Estimated by a model fitted to DFT

bixbyite In2O3 [Ia-3, #206], chlorine substituting for oxygen adjacent to the oxygen vacancy | ML-predicted HSE06 | binding energy Eb (positive means attraction) for Cl(O)^{+1} + V(O)^{+1} + e⁻ → (Cl(O)-V(O))^{+1}: -0.05 eV
SiO2 [P3221], Br migration by the interstitial mechanism, α-quartz, charge -1 | ML-estimated r²SCAN | migration barrier: 0.25 eV
cubic MgO [Fm-3m, #225], iodine substituting for oxygen adjacent to titanium substituting for magnesium | ML-predicted HSE06 | binding energy Eb (positive means attraction) for I(O)^{+1} + Ti(Mg)^{+1} → (I(O)-Ti(Mg))^{+2}: -0.04 eV
theta-Al2O3, sulfur substituting for oxygen adjacent to a native oxygen interstitial | ML-estimated HSE06 | binding energy Eb (positive means attraction) for S(O)^{+3} + O(i)^{+1} → (S(O)-O(i))^{+4}: 2.15 eV
zinc-blende CdTe [F-43m], Sn on Cd's site next to Ti on Cd's site | ML-estimated HSE06 (remark: shallow levels aren't counted) | trap level Et − Ev (0/+2): 0.92 eV
beta-Ga2O3 [C2/m], interstitial Ga next to interstitial N | surrogate HSE06 | binding energy Eb (positive means attraction) for Ga(i)^{+3} + N(i)^{-1} → (Ga(i)-N(i))^{+2}: 2.5 eV
monoclinic HfO2, tantalum substituting for hafnium adjacent to titanium substituting for hafnium | ML-predicted HSE06 (remark: shallow levels aren't counted) | trap level Et − Ev (-3/-2): 5.63 eV
cubic Au [Fm-3m, #225], diffusion of the Nb(Au)-V(Au) complex, fcc | ML-r²SCAN | migration barrier: 0.95 eV
zincblende BN, molybdenum substituting for boron adjacent to the nitrogen vacancy | ML-estimated HSE06 | binding energy Eb (positive means attraction) for Mo(B)^{+1} + V(N)^{+1} → (Mo(B)-V(N))^{+2}: 2.11 eV
tetragonal SrTiO3 [I4/mcm], W on Ti's site next to W on Ti's site | ML-HSE06 (remark: shallow levels aren't counted) | trap level Et − Ev (+2/+4): 2.92 eV
zincblende GaAs [F-43m, #216], titanium substituting for gallium adjacent to an interstitial beryllium atom | estimated HSE06 | binding energy Eb (positive means attraction) for Fermi energy at mid-gap: 0.23 eV
4H-SiC [P63mc], Mg on Si's site next to W on C's site | estimated HSE06 (remark: shallow levels aren't counted) | trap depth Ec − Et (+1/+2): 3 eV
2H-WS2 [P63/mmc], N on S's site next to Sr on W's site | estimated HSE06 (remark: shallow levels aren't counted) | trap level Et − Ev (-3/-2): 1.44 eV
wurtzite AlN, phosphorus substituting for nitrogen adjacent to scandium substituting for aluminum | estimated HSE06 | binding energy Eb (positive means attraction) for P(N)^{+3} + Sc(Al)^{0} + h⁺ → (P(N)-Sc(Al))^{+4}: 0.71 eV
cubic C [Fd-3m, #227], tellurium substitutional adjacent to a native carbon interstitial | surrogate HSE06 (remark: shallow levels aren't counted) | trap level Et − Ev (+1/+2): 0.93 eV
zincblende ZnS [F-43m, #216], tin substituting for zinc adjacent to an interstitial manganese atom | estimated HSE06 (remark: shallow levels aren't counted) | trap level Et − Ev (0/+1): 2.72 eV